Machine-learning estimates, not calculations

| Compound | Functional | Remark | Work of separation [J/m²] |
|---|---|---|---|
| CoGa₃(111) [P4₂/mnm] grown on palladium diarsenide (111) [Pa-3] | ML-estimated r2SCAN+rVV10 | - | 2.3 |
| V₈N(100) [P4₂/mnm] grown on ScPdSb(100) [F-43m] | ML-estimated r2SCAN+rVV10 | this method failed a lab check: work of separation | 2.8 |
| rhodium(111)–VSi-terminated trivanadium silicide (001) interface | ML-estimated r2SCAN+rVV10 | this method has passed no lab check, and failed one on pairs that react | 5.8 |
| beryllium oxide (0001)B [P6₃mc] grown on InGaSb₂(100) [P-4m2] [zincblende (110)] | ML-estimated r2SCAN+rVV10 | - | 0.5 |
| LaPb₃(100) [Pm-3m] grown on nickel germanide (001) [Pnma] | ML-estimated r2SCAN+rVV10 | - | 2 |
| SrNbO₃(100) [Pnma] grown on gadolinium scandate (100) [Pnma] | ML-estimated r2SCAN+rVV10 | this method failed a lab check: work of separation | 3.3 |
| tantalum diantimonide (10-1) [C2/m] grown on NdZn(100) [Pm-3m] | ML-estimated r2SCAN+rVV10 | - | 2.3 |
| barium hexafluoronickelate(IV) (10-10) [R-3m] grown on CaZnF₄(112) [I4₁/a] | ML-estimated r2SCAN+rVV10 | - | 0.6 |
| platinum(111) [Fm-3m] grown on platinum manganese (110) [P4/mmm] | ML-estimated r2SCAN+rVV10 | - | 4.2 |
| hafnium oxide (11-1) [P2₁/c] grown on InGaSb₂(100) [P-4m2] [zincblende (110)] | ML-estimated r2SCAN+rVV10 | - | 0.5 |
| thorium dioxide (111) [Fm-3m] grown on selenium(10-10) [P3₁21] | ML-estimated r2SCAN+rVV10 | - | 0.4 |
| Mo₃Ga(110) [Pm-3n] grown on silicon(110) [Fd-3m] | ML-estimated r2SCAN+rVV10 | this method failed a lab check: work of separation | 3.9 |
| dicobalt silicide (100) [Pnma] grown on LaRu₂(110) [Fd-3m] | ML-estimated r2SCAN+rVV10 | - | 4.3 |
| scandium monosulfide (100) [Fm-3m] grown on hafnium carbide (100) [Fm-3m] | ML-estimated r2SCAN+rVV10 | - | 1.1 |
| palladium(111)–strontium fluoride (110) interface | ML-estimated r2SCAN+rVV10 | this method failed a lab check: a work of adhesion's change between two substrates | 0.6 |
| titanium aluminide (101)–strontium oxide (001) interface | ML-estimated r2SCAN+rVV10 | this method failed a lab check: a work of adhesion's change between two substrates | 1.1 |